Estimates for ideal, clean interfaces

surrogate r2SCAN+rVV10 predicts that a cubic MgAu(110)/orthorhombic CuSe2(101) stack has a work of separation of 1.24 J/m².
surrogate r2SCAN+rVV10 predicts that a hexagonal Zr(0001)/hexagonal Ta2GaC(0001) stack has a work of separation of 5.09 J/m².
surrogate r2SCAN+rVV10 predicts that a cubic Pd3Sn(111)/trigonal MgBe2N2(0001) stack (remark: this method failed a lab check: work of separation) has a work of separation of 1.57 J/m².
surrogate r2SCAN+rVV10 gives a cubic HoRh(100)/tetragonal CuInS2(110) stack (remark: this method failed a lab check: work of separation) a work of separation of 2.55 J/m².
surrogate r2SCAN+rVV10 gives a cubic TaN(100)/monoclinic Ba2Bi2O5(100) stack (remark: this method failed a lab check: work of separation) a work of separation of 1.36 J/m².
surrogate r2SCAN+rVV10 gives a cubic TiRu(100)/monoclinic Nb2Se3(10-1) stack a work of separation of 2.49 J/m².
surrogate r2SCAN+rVV10 predicts that an orthorhombic TiGe2(001)/rhombohedral SbI3(0001) stack (remark: this method failed a lab check: work of separation) has a work of separation of 0.55 J/m².
surrogate r2SCAN+rVV10 predicts that an orthorhombic HfGe2(001)/hexagonal LaSeF(10-10) stack (remark: this method failed a lab check: work of separation) has a work of separation of 0.68 J/m².
surrogate r2SCAN+rVV10 gives a tetragonal ZrAl3(001)/cubic CoAl(110) stack a work of separation of 3.57 J/m².
surrogate r2SCAN+rVV10 gives a tetragonal InBi(001)/cubic ZrC(100) stack a work of separation of 0.79 J/m².
surrogate r2SCAN+rVV10 gives Pbcn W2C(010) on P2/c ScNbO4(010) (remark: this method failed a lab check: work of separation) a work of separation of 2.78 J/m².
surrogate r2SCAN+rVV10 gives an orthorhombic AlGaN2(100) [wurtzite (11-20)]/monoclinic Y2MoO6(010) stack a work of separation of 2.74 J/m².
surrogate r2SCAN+rVV10 predicts that a hexagonal LiPd(0001)/tetragonal Cu2ZnGeS4(001) stack (remark: this method failed a lab check: work of separation) has a work of separation of 1.96 J/m².
surrogate r2SCAN+rVV10 predicts that Fm-3m SrCl2(111) on R-3 SbI3(01-12) has a work of separation of 0.17 J/m².
surrogate r2SCAN+rVV10 predicts that a cubic Fe(100)/hexagonal Zn(0001) stack has a work of separation of 3.37 J/m².
surrogate r2SCAN+rVV10 predicts that a hexagonal Ta2GaC(0001)/cubic SrN2O6(111) stack (remark: this method failed a lab check: work of separation) has a work of separation of 4.69 J/m².
surrogate r2SCAN+rVV10 predicts that a rhombohedral Y2C(0001)/triclinic HfZrO4(110) [baddeleyite (110)] stack (remark: this method failed a lab check: work of separation) has a work of separation of 1.81 J/m².
surrogate r2SCAN+rVV10 predicts that a tetragonal TiAlN2(001) [rock salt (100)]/cubic Co2FeAl(100) stack has a work of separation of 5.07 J/m².
surrogate r2SCAN+rVV10 gives a hexagonal Pd2Si(10-10)/tetragonal TbVO4(100) stack (remark: this method failed a lab check: work of separation) a work of separation of 1.18 J/m².
surrogate r2SCAN+rVV10 predicts that the Pd(111)/Ga2O3(010) (β-gallia type) interface (remark: this method failed a lab check: a work of adhesion's change between two substrates) has a work of separation of 1.82 J/m².
surrogate r2SCAN+rVV10 predicts that the Cu(001)/BaO-terminated cubic perovskite-structured BaZrO3(001) interface (remark: this method failed a lab check: a work of adhesion's change between two substrates) has a work of separation of 0.81 J/m².
surrogate r2SCAN+rVV10 predicts that a hexagonal WS2(0001)/tetragonal BaTiO3(100) stack has a work of separation of 0.57 J/m².
surrogate r2SCAN+rVV10 gives an orthorhombic Cu3Ge(100)/monoclinic Ti8Se3(20-1) stack a work of separation of 3.65 J/m².
surrogate r2SCAN+rVV10 predicts that an orthorhombic CoB(210)/cubic ScAl3(110) stack has a work of separation of 3.17 J/m².